Calculated results with some random noise added

quartz (SiO2) (P3221), substitutional Ga on the Si site and a single C atom replacing O side by side by approximate HSE06 (remark: C_O–Ga_Si(-3) may not be converged; C_O–Ga_Si can rearrange into a lower defect) -> transition level above valence band (-2/-3) 6.12 eV